- amorphous SiO₂–Sn₃Zr interface: ML-r2SCAN (remark: a learned potential made the glass) unrelaxed work of separation 0.10 J/m²
- amorphous ZrO₂–La₃Al interface, with 7 O/nm² at the interface: ML-r2SCAN (remark: a learned potential made the glass) unrelaxed work of separation 3.81 J/m²
- amorphous Al₂O₃–crystalline Ru₃Ir interface, with 7 O/nm² at the interface: ML-r2SCAN (remark: a learned potential made the glass) unrelaxed work of separation 1.27 J/m²
- amorphous Al₂O₃–Cd₃Rh interface: ML-r2SCAN (remark: a learned potential made the glass) unrelaxed work of separation 0.63 J/m²